Estimates for ideal, clean interfaces

Crystal & Functional & Remark & Ideal work of separation [J/m^2] \\
\hline
KNbO$_3$(100) with a Hf$_5$Ge$_3$(0001) overlayer & surrogate r2SCAN+rVV10 & this method failed a lab check: work of separation & 1.07 \\